Estimates, from a fitted model

# ML-estimated thermal conductivity λ [W/(m K)]; ML-estimated highest zone-center phonon frequency [wavenumbers]; ML-estimated Debye temperature [K]; ML-estimated bulk modulus [GPa]
CsIn(MoO4)2: 2.2 970 240 24.9
F₆IrNi: 3.3 610 270 31.8
Re₃S₄Cl: 2.3 490 190 26.1
Al5AgTe8 (Fd-3m): 1.6 370 190 34.2
KAg₅Se₃: 0.25 200 160 42.2
GdMn₁.₉₆Co₀.₀₄Cu₁.₂₅: 8 260 270 77
HClF₄: 1.1 1700 180 9.1
Ru₁₂As₇Y₂: 9 320 370 193